monoclinic Ni3PtGe4 (space group P21/m, no. 11), neutral germanium vacancy defect, Ge-rich growth conditions / ML-DFT-r2SCAN / formation energy: 1.3 eV
tetragonal TiWCu (space group P4/nmm, no. 129) / ML-DFT-r2SCAN / plasma frequency: 4.2 eV
film of Ru (0001) on rutile-structured SiO2 (110) / ML-r2SCAN+rVV10 (remark: this method failed a lab check) / work of separation: 1.3 J/m²
BL CoO(OH) / ML-r2SCAN+rVV10 (remark: this method failed a lab check) / work of separation: 0.88 J/m²
amorphous Ge85Ta15 oxynitride with 22% N / ML-DFT-r2SCAN (remark: a learned potential made the glass) / predicted gap with tail states: 2.7 eV
TaFe3S6 (space group P6322), Fe and Ta on each other's sites, charge: 0 / ML-DFT-r2SCAN / energy to exchange two nearby atoms: 1.2 eV
CdS0.6875Te0.3125/Al0.875Ga0.125Sb on InP(001) / ML-HSE06 + SOC (remark: this method failed a lab check) / hole barrier from the first layer into the second: -1.1 eV
amorphous C87Y13 oxide / ML-DFT-r2SCAN (remark: a learned potential made the glass) / static dielectric constant: 6.1
P4bm Ba2TiSi2O8(100) on P63/mmc NbSe2(0001), fit 2 / ML-r2SCAN+rVV10 (remark: this method failed a lab check) / work of separation: 0.4 J/m²
Cu3Au (110) [Pm-3m] contact to FeF2 (110) [P42/mnm] / ML-r2SCAN+rVV10 with HSE06 band edges (remark: this method failed a lab check) / electron barrier: 2.2 eV
MgTe0.625S0.375–AlP heterointerface on a (001) MgTe substrate / ML-HSE06 + SOC (remark: this method failed a lab check) / hole barrier from the first layer into the second: -0.6 eV
rhombohedral Bi (space group R-3m, no. 166), single magnesium impurity atom / ML-r2SCAN+rVV10 / heat of solution from its element: 0.4 eV